Nd0.85Ce0.15    ML-estimated second-order elastic constant C44    21.4 gigapascals